Output of a DFT surrogate for real and hypothetical materials (not simulated directly)

[ML-r²SCAN+rVV10] monoclinic C14H15N5O6 [Pc, monoclinic], (010) surface plane: E_vac − E_VBM = 5.51 eV